Surrogate-model predictions

- Pa-3 PdAs2(111) on P63/mmc Re(0001): surrogate r2SCAN+rVV10 interfacial work of separation 3.29 J/m²